Estimates, from a fitted model

# ML-estimated lattice constant a [Å]; ML-estimated incompressibility [GPa]; ML-estimated isotropic shear modulus [GPa]; ML-estimated formation enthalpy [eV/atom]
AsIr (P$\bar{6}$2m, No. 189) 4.89 200 75 -0.32
Na$_3$CoC$_2$BrO$_6$ (Fd$\bar{3}$, No. 203) 10.8 47 21.6 -1.76
lutetium osmium selenide (Lu$_2$Os$_2$Se$_7$) (Fd$\bar{3}$m, No. 227) 9.6 80 34.5 -0.96
lithium lead potassium fluoride (LiPb$_{0.84}$K$_{0.16}$F$_{2.9}$) (Pm$\bar{3}$m, No. 221) 4.34 49 27.0 -2.71
P-3m1 TbCuCdAs2 4.21 67 36.9 -0.73
aluminum iron sulfide (AlFe$_3$S$_4$) (Pm$\bar{3}$n, No. 223) 6.4 73 31.4 -0.74
Fm-3m Na1.94Rb0.06O 6.3 52 29.2 -1.43
yttrium platinum iron sulfide (Y$_3$PtFeS$_7$) (P6$_3$, No. 173) 9.8 77 33.6 -1.66
P4/nmm DySe0.04S0.96F 3.83 110 58 -3.25
gadolinium cobalt indium sulfide (Gd$_3$CoInS$_7$) (P6$_3$, No. 173) 9.7 64 29.5 -1.69